Estimates, from a fitted model

ML-estimated Debye θ [K]
Co2CuP2 = 424
Cr0.4Mn0.6P = 523
RhPrSi2 = 343
PtLu3As5 = 254
Mn3Sb8Pd = 226
LaCu0.97C1.6Sb0.4 = 327
Sb0.94Bi0.06 = 195
Ag2SrGeSe4 (Ama2) = 176
Cr3Sr2As2S2 = 287